Rough figures, taken from calculations and perturbed at random

Compound, Space group, Case, Theory, Complex binding energy (energy released on pairing) for neutral defects [eV]
HfO2, "Pca21, #29", C_O–Ti_Hf, approximate HSE06, 0.92